Source of all values: a machine-learned model estimating the named method's output, not calculations or measurements. Some random noise has been added.

The ML-estimated HSE06 defect-defect binding energy for substitutional N on the Si site next to an interstitial Fe atom in Si (Fd-3m) (remark: all defects neutral) is 1.86 eV.
What does ML-estimated HSE06 give for the neutral binding energy (referenced to the two isolated neutral defects, positive if pairing is favoured) of SiGe (F-43m) with the Zr_Ge substitutional defect sitting right next to one Se atom in place of a host Ge atom? about 0.9 eV.
Within the ML-estimated HSE06 approximation, the association energy (energy released on pairing, with all species neutral) for a complex of the W interstitial and Sr on the Si sublattice at nearest-neighbour separation in SiGe (F-43m) takes the value about 2.0 eV.
Checked the ML-estimated HSE06 pair binding energy (energy of the isolated neutral defects minus that of the neutral pair) for Br occupying one Si site immediately neighbouring C substituting for Si in Si and got 1.2 eV.
Result for the Mg-on-Ge substitution as a nearest neighbour of C substituting for Si in SiGe, ML-estimated HSE06 level, defect binding energy (pair and separate parts all uncharged, positive means bound): about 1.1 eV.
As for SiGe, ordered as zinc blende (the real alloy is random) with substitutional P on the Si site sitting right next to Co substituting for Ge, the pair binding energy (neutral charge states, negative if unbound) with ML-estimated HSE06 comes out at 1.9 eV.
The ML-estimated HSE06 functional places the binding energy (separated minus paired, all defects neutral) for a defect pair in silicon with a single Br atom replacing Si next to interstitial Pd at about 1.72 eV.
